CsLuCr2O8 (C2/m, No. 12) by ML-r2SCAN => net spin moment 0.000 μB per atom
Ti2Rh2In (P4/mbm, No. 127) by ML-r2SCAN => L* (CIELAB colour) 79.2
VTe5 (Cmcm, No. 63) by ML-r²SCAN+D4 => DOS at the Fermi level 0.144 per eV per atom
Ba2BiAsO6 (R-3, No. 148) by ML-r2SCAN => maximum phonon gap 40 cm^-1
NaZnSb (P4/nmm, No. 129) by ML-r²SCAN+rVV10 => T_D derived from the average phonon frequency 225 K
ScGaHf2N2 (C2/m, No. 12) by ML-r2SCAN => DOS at the Fermi level 0.253 per eV per atom
Pd5CdSb (P4/mmm) by ML-r2SCAN => DOS at the Fermi level 0.293 per eV per atom
FeWMoS6 (Pc, No. 7) by ML-r²SCAN+U and HSE06 => highest polar LO phonon frequency 465 cm^-1
Li2CeYTe4 (P2/m, No. 10), neutral Li vacancy defect (Vac_{Li}) by ML-r²SCAN+rVV10 => change in net magnetic moment per vacancy 0.230 μ_B
NaAg3S2 (C2/m, No. 12) by ML-r2SCAN => polaron-renormalized hole effective mass 1.35 m₀
PaAu2Sn (I4/mmm) by ML-r2SCAN => longitudinal speed of sound 3.20 km s⁻¹
Ti8CoTa3 (P4/mmm, No. 123) by ML-r2SCAN => DOS at the Fermi level 1.20 per eV per atom
AgInSe2(103) [I-42d] deposited on RbMnF3(100) [Pm-3m] by ML-r²SCAN+rVV10 with HSE06 band edges => barrier height for electrons going from RbMnF3 to AgInSe2 -3.35 eV
In3IrO6 (P-1, No. 2) by ML-r2SCAN => largest spin magnetic moment in an atom-centered sphere 0.49 μ_B
As2GeO5 (Cmc2_1, No. 36) by ML-r2SCAN => highest phonon frequency ω_max 937 cm^-1
LaNiB (Pnma, No. 62) by ML-r2SCAN => imaginary dielectric function ε_2 (interband only) at 3 eV 13.3
amorphous Al-Si-Zr-O (cation ratio Al:Si:Zr = 69:23:8) by ML-r²SCAN with HSE06's shift (remark: a learned potential made the glass; this method failed a lab check) => refractive index at a wavelength of 633 nm 1.678
Nb8Ga (Fmmm, No. 69) by ML-r2SCAN => net spin moment 0.000 μB per atom
Na2HgCl4 (R-3, No. 148) by ML-r²SCAN+rVV10 and r²SCAN => infrared intensity sum 822 km/mol
BaMgTiO4 (Cmmm, No. 65) by ML-r²SCAN shifted to the HSE06 gap => Δn(589 nm) 0.073
CsTl2Ge2Cl7 (Imm2, No. 44) by ML-r²SCAN+rVV10 => predicted spin-orbit-corrected direct band-gap energy 1.73 eV
KLi3Fe(Co2O4)3 (C2/c, No. 15) by ML-r²SCAN+U => highest zone-center longitudinal optical phonon frequency 690 cm^-1
Sr2ZnGe (Amm2) by ML-r2SCAN => volume-normalised absorption cross-section of a small spherical particle in water over 700–1350 nm 5.80 μm²/μm³
Fr2TlGaO4 (I-4, No. 82) by ML-r²SCAN + spin-orbit coupling => r²SCAN bandgap including SOC 1.84 eV